Estimates for ideal, clean interfaces

F-43m ZnSe(110) on P63/mmc InGaO3(0001) by surrogate r2SCAN+rVV10 => W_sep 1.08 J m-2
ZrSi(001) on a Sr3SnO(110) substrate by surrogate r2SCAN+rVV10 => W_sep 0.88 J m-2
Au(111)/MgO(110) (rock salt type) by surrogate r2SCAN+rVV10 (remark: this method failed a lab check: a work of adhesion's change between two substrates) => W_sep 1.3 J m-2
GdNbO4(010) on a SrZn2P2(0001) substrate by surrogate r2SCAN+rVV10 => W_sep 0.75 J m-2